Approximate values from a learned model for possibly hypothetical materials (not simulated directly)

crystal	space group	case	functional	remark	result
NdYMgSiO6	#4	temperature: 300 K	ML-r2SCAN meta-GGA	-	frequency below which heat is carried (90%) 209 cm-1
LaAu9Mn2	#141	-	ML-r2SCAN meta-GGA	-	plasmonic quality −ε1/ε2 at 633 nm 0.59
ZnMn4S5	#119	S on the Mn site (S(Mn))	ML-DD-RSH-CAM	further charges may be stable	transition level below conduction band (+1/0) 2.92 eV
Ba3NiPdO6	#167	-	ML-r2SCAN+SOC	-	conduction spin splitting coefficient α 0.0000 eV Å
Zn3Ge2O2F10	Cm	-	ML-r2SCAN+rVV10 shifted to the HSE06 gap	-	onset of direct absorption at 10 per μm 6.91 eV
Cs3GeO3	C2/m	-	ML-r2SCAN+rVV10 shifted to the HSE06 gap	-	refractive index at 589 nm 1.87
MgGe5Te6	#12	-	ML-r2SCAN+rVV10	-	estimated least direct gap with spin-orbit coupling 0.45 eV
ordered MgS0.25Se0.75	#160	neutral Se vacancy (V(Se)), Se-rich	ML-r2SCAN+rVV10	-	change of net moment 0.00 μB
ScPt2Zn	#123	-	ML-r2SCAN meta-GGA	-	resistivity times mean free path along worst axis 22.3 ×10⁻¹⁶ Ω m²
Ti8Be6CoIr	#74	-	ML-r2SCAN meta-GGA	-	elastic constant (C66) 90.0 GPa
Ca3Pd3Ni2	#62	-	ML-r2SCAN meta-GGA	-	mean sound speed 2.54 km/s
Si0.25Ge0.75/Si0.3125Ge0.6875 on In0.875Ga0.125P(110)	-	-	ML-HSE06+SOC	-	estimated first layer's gap 0.407 eV